Approximate values from a learned model for materials that may not exist (not simulated directly).

FeIn2Se3S (Pc) by ML-r²SCAN+rVV10 => incompressibility K 33 GPa
Sr3Ir2Ga3 (C2/m) by ML-r²SCAN => incompressibility K 49 GPa
triclinic NaPaO$_2$(CO$_3$) (P$\bar{1}$) by ML-r²SCAN => incompressibility K 42 GPa
orthorhombic Y$_{21}$Al$_3$IrRh$_7$O$_8$ (Imm2) by ML-r²SCAN+rVV10 => incompressibility K 105 GPa
tetragonal Sr$_5$LaCu$_4$ (P4/mmm) by ML-r²SCAN => incompressibility K 27 GPa
rhombohedral PdMg$_2$Cd$_3$O$_8$ (R3m) by ML-r²SCAN+U => incompressibility K 134 GPa
tetragonal TaIr$_6$In (P4/mmm) by ML-r²SCAN => incompressibility K 299 GPa
Ta3Cu3Sn2 (R32) by ML-r²SCAN => incompressibility K 162 GPa
tetragonal La2TeSeS2O12 (I-4, No. 82) by ML-r²SCAN+rVV10 => incompressibility K 56 GPa
orthorhombic SrCaMg$_3$Ge$_2$Ir$_4$ (Cmcm) by ML-r²SCAN => incompressibility K 91 GPa
tetragonal Mg$_3$Mn$_3$As$_3$O$_2$ (I4/mmm) by ML-r²SCAN => incompressibility K 81 GPa
HfGa14CuB4C2 (Pm-3m) by ML-r²SCAN => incompressibility K 117 GPa
Ti2VS4 (Cm) by ML-r²SCAN => incompressibility K 78 GPa
hexagonal MoCoGe (P$\bar{6}$m2) by ML-r²SCAN => incompressibility K 222 GPa
tetragonal Al$_4$Zn$_3$In$_8$ (I4/mmm) by ML-r²SCAN => incompressibility K 55 GPa
monoclinic Sr$_2$SnIrO$_6$ (P2$_1$/c) by ML-r²SCAN => incompressibility K 173 GPa
monoclinic KTi3O(PO4)(P2O7)2 (Cm, monoclinic) by ML-r²SCAN => incompressibility K 69 GPa
monoclinic Si$_{12}$Ag$_2$Mo$_6$Pd (P2$_1$/c) by ML-r²SCAN => incompressibility K 185 GPa
cubic HgSc2S4 (Fd-3m, cubic) by ML-r²SCAN => incompressibility K 78 GPa
orthorhombic Co$_9$GeSi$_2$ (Pmmn) by ML-r²SCAN => incompressibility K 211 GPa
BaCo2Ge2 (I4/mmm) by ML-r²SCAN => incompressibility K 57 GPa
monoclinic Sr$_6$ZnAg$_4$Pd$_6$Pt$_5$ (Pm) by ML-r²SCAN => incompressibility K 87 GPa
orthorhombic K$_2$CaCuBr$_5$ (Cmc2$_1$) by ML-r²SCAN+rVV10 => incompressibility K 17 GPa
triclinic Y$_2$MoO$_3$(SO$_3$)$_3$ (P$\bar{1}$) by ML-r²SCAN => incompressibility K 79 GPa
orthorhombic Ni$_7$Pd$_{12}$Rh (Pnnm) by ML-r²SCAN => incompressibility K 188 GPa
La6SnAl2 (Immm) by ML-r²SCAN => incompressibility K 38 GPa
tetragonal Hf$_{10}$MnIn$_{10}$FeAg$_6$ (P4/mmm) by ML-r²SCAN => incompressibility K 104 GPa
tetragonal HgBi$_2$O$_4$ (I4$_1$/amd) by ML-r²SCAN => incompressibility K 45 GPa
YAlB4 (Cmmm) by ML-r²SCAN => incompressibility K 174 GPa
tetragonal Ag$_4$In (I4/m) by ML-r²SCAN => incompressibility K 96 GPa
tetragonal La$_7$ScNi$_8$Ag$_8$Sb$_{16}$ (P4/nmm) by ML-r²SCAN => incompressibility K 86 GPa
Ca3RhZn (C2/m) by ML-r²SCAN => incompressibility K 31 GPa